Properties predicted by machine learning for possibly hypothetical materials (not simulated directly).

We ran ML-r2SCAN+U on PbBa2Cr2O7 [I4/mmm] and found that its B0 is 136 GPa. When Al3Ge [Pm-3m] is calculated with ML-DFT-r2SCAN, the plasma energy ħω_p is 9.91 eV. When the (10-14) surface of Ca2NH [R-3m] (from the bulk band edges) is calculated with ML-DFT-r2SCAN, the ionization potential is 3.33 eV. When a V_{Ag} center in AgGeF3 [P213] is calculated with ML-r2SCAN with HSE06 band edges (remark: further charges may be stable), the (+1/0) donor level above the valence band is 0.86 eV. When Ca2BN2H [Pnma] is calculated with ML-r2SCANh, the static εr is 10.2. When a Nb(110) (Im-3m)/GaAs(111)A (F-43m) junction, lattice match 3 is calculated with ML-r2SCAN+rVV10 (remark: this method failed a lab check), the work of separation is 2.74 J/m^2. When the Cd2SeTe(001)/TaAl3 interface is calculated with ML-DFT-r2SCAN, the γ_int is 1.06 J/m^2. When ordered Mg0.5Zn0.5Sb2 [C2221] is calculated with ML-r2SCAN+rVV10, the Tr(κL)/3 of the isotopically pure material at 300 K (BTE, r2SCAN functional) is 2.64 W/(m K). We ran ML-DFT-r2SCAN on TlAlO3 [P63/mmc] and found that its Tr(κL)/3 of the isotopically pure material at 300 K (BTE, r2SCAN functional) is 15.8 W/(m K). We ran ML-DFT-r2SCAN on Y2CuNi3Si4 [C222] and found that its electron-phonon resistivity at 300 K is 12.7 μΩ·cm. When a F_{O} center in LuBi3O6 [R-3] is calculated with ML-r2SCAN with HSE06 band edges (remark: further charges may be stable), the (+1/0) donor level above the valence band is 2.81 eV. We ran ML-r2SCAN+rVV10 on a CsO(010) (Immm)/BiS2(10-1) (C2/m) junction (remark: this method failed a lab check) and found that its work of separation is 0.72 J/m^2.